Surrogate-model predictions

wurtzite GaN, Y atom occupying a Ga site beside Ta replacing a Ga atom by ML-estimated HSE06 -> binding energy (positive if they attract) (Ta_Ga(0) + Y_Ga(0) → Ta_Ga–Y_Ga(0)) 0.26 eV